These calculated values have been blurred a little, so none is exact

Calculations on the F_O-V_O complex in α-Al2O3 with approximate HSE06 yield a +1/0 charge-state transition energy above the VBM of 7.24 eV.
Calculations on a vacancy on the O sublattice in the first coordination shell of the Zr_Hf substitutional defect in monoclinic HfO2 with approximate HSE06 yield a -1/-2 level relative to the VBM of 6.39 eV.
With approximate HSE06, we obtain for yttrium at a zirconium site beside a Ga_Hf substitution in HfZrO4 [Pc] (an ordered alloy) (remark: Ga_Hf–Y_Zr(-4) can rearrange into a lower defect; some electrons of Ga_Hf–Y_Zr(-4) may be the host's own; the host may rearrange around Ga_Hf–Y_Zr(-4)) a -2/-4 charge-state transition energy above the VBM of 5.6 eV.
Calculations on an extra, interstitial fluorine atom beside a carbon interstitial in 4H-SiC with approximate HSE06 (remark: the host may rearrange around C_i–F_i(0)) yield a ε(0/-1) − E_V of 2.27 eV.
With approximate HSE06, we obtain for a C atom occupying a B site paired with a C atom occupying a N site in h-BN [P63/mmc] a 0/-1 level relative to the VBM of 4.93 eV.
Calculations on a complex of Cl in place of one O atom and a N atom occupying an O site in monoclinic ZrO2 with approximate HSE06 (remark: Cl_O–N_O(+6) may not be converged; Cl_O–N_O(+5) may not be converged) yield a E(+6/+5) − E_VBM of 0.68 eV.
With approximate HSE06, we obtain for Si on the La site next to a vacancy on the La site in A-type La2O3 (remark: the host may rearrange around Si_La–v_La(+1); Si_La–v_La can rearrange into a lower defect) a transition level above valence band (+1/-2) of 1.25 eV.